Formula	Symmetry	Method	Refractive index n
orthorhombic B2CaGa2O7	Cmcm, No. 63	ML-r2SCANh, of the electrons alone, at long wavelengths	1.69
tetragonal HfNb2Pt4Sb4	I-42m, No. 121	ML-DFT (r2SCAN)	4.14
rhombohedral BeFeO4Si	R-3, No. 148	ML-hybrid DFT (HSE06)	1.76
triclinic AgAs7F32SbTl7	P1, No. 1	ML-hybrid DFT (HSE06)	1.623
orthorhombic Ba3Nb4O25Sn3Sr6	Immm, No. 71	ML-hybrid DFT (HSE06)	2.03
cubic AsAuBa2	Fm-3m, No. 225	ML-r2SCAN and r2SCAN+rVV10	4.00
monoclinic AlGeNaO6Ti	Cm, No. 8	ML-r2SCAN, of the electrons alone, at long wavelengths	1.90
tetragonal BaCaMnO4	I4mm, No. 107	ML-r2SCAN+U and HSE06	2.30
Hf4O5N2	I4cm	ML-DFT (r2SCAN)	2.35
monoclinic CsLaS4Si	P2_1, No. 4	ML-r2SCAN and r2SCAN+rVV10	2.07
monoclinic Li4PoS4Se2Zr	Cc, No. 9	ML-hybrid DFT (HSE06)	2.67
RhSeCl	C2/m	ML-hybrid DFT (HSE06)	2.77
orthorhombic F4Li2Mn	Pbam, No. 55	ML-r2SCAN+U and HSE06	1.446
rhombohedral Br9Rb3Y2	R-3c, No. 167	ML-hybrid DFT (HSE06)	1.72
monoclinic Li2O23PtS6Zn6	Cm, No. 8	ML-DFT (r2SCAN)	1.73
rhombohedral AlIrSe3	R3m, No. 160	ML-hybrid DFT (HSE06)	2.94
rhombohedral CN	R3m, No. 160	ML-r2SCAN, of the electrons alone, at long wavelengths	1.99
UMnO4	I41/a	ML-r2SCAN+U and HSE06	2.35
monoclinic O12Pr2W3	C2/c, No. 15	ML-hybrid DFT (HSE06)	1.89
Ba3Sr6BeSn3Te10S3	P1	ML-hybrid DFT (HSE06)	2.65
monoclinic CaMoO4	P2_1/c, No. 14	ML-hybrid DFT (HSE06)	1.78
Cs2NiTe2	Immm	ML-hybrid DFT (HSE06)	2.38
orthorhombic As3BCa6N10	Ccc2, No. 37	ML-DFT (r2SCAN)	2.19
triclinic BCl4LiO12	P-1, No. 2	ML-hybrid DFT (HSE06)	1.566